Crystal	Symmetry	Functional	SOC-induced valence-band spin splitting [meV]
AcTe3Br2F19	R3m	ML-r²SCAN + spin-orbit coupling	0.30
LiVAs2	Pna2_1	ML-r²SCAN + spin-orbit coupling	2.07
C5H4ClNO3S	P21/c	ML-r²SCAN + spin-orbit coupling	0.00
CH4LiN3	P2_1/c	ML-r²SCAN + spin-orbit coupling	0.00
ZnBeSe2	I-42d	ML-r²SCAN + spin-orbit coupling	0.00
MgCu3SiTe4	P3_221	ML-r²SCAN + spin-orbit coupling	5.11
Li4Th3Te2Pb2S8	P2/m	ML-r²SCAN + spin-orbit coupling	0.00
Sr10H18F6N4Sn	P2_1/c	ML-r²SCAN + spin-orbit coupling	0.00